compound & space group & case & theory & remark & result \\
\hline
Pm-3m YZn(110) on R-3c InF3(01-12) & - & - & ML-r2SCAN+rVV10 & this method failed a lab check & work of separation 3.0 J m⁻² \\
barium peroxide (BaO2) & Pa-3 & oxygen vacancy (V_{O}) & ML-DD-RSH-CAM & further charges may be stable & ε(0/−1) − E_v 3.9 eV \\
Gd4Sn3O12 & P1 & - & ML-r2SCAN & - & elastic shear modulus 72 GPa \\
Pd2CuGe & Cmcm & (132) surface & ML-r2SCAN & - & γ_surf 1.3 J m⁻² \\
AgIn8(PF6)7F6(0001) surface & R3 & from the bulk band edges & ML-r2SCAN & - & IP 6.7 eV \\
La3Pd(011) surface & Pnma & - & ML-r2SCAN & - & work function 2.8 eV \\
Cs2MgTiHg3O7 & C2/c & - & ML-r2SCAN & - & high-frequency dielectric constant ε_∞ (r2SCAN) 3.8 \\
B0.46H0.29C0.15N0.1 glass (ρ = 2.722 g/cm³) & - & - & ML-r2SCAN+rVV10 & a learned potential made the glass & energy of formation from the elements 0.1 eV per atom \\
Be4CdPo4Te & I-4 & polonium vacancy (V_{Po}) & ML-HSE06 & further charges may be stable & ε(+1/0) − E_v 0.5 eV \\
Sr2Rh2O2Se3 & C2/m & lithium-for-strontium substitution (Li_{Sr}) & ML-DD-RSH-CAM & further charges may be stable & ε(0/−1) − E_v 0.1 eV \\
Si0.84Sr0.16O1.84 glass & - & - & ML-r2SCAN & a learned potential made the glass & form. energy -3.0 eV per atom \\
Sc3Mn2In2Ga3S12(001) surface & Pnma & from the bulk band edges & ML-r2SCAN & - & IP 5.5 eV \\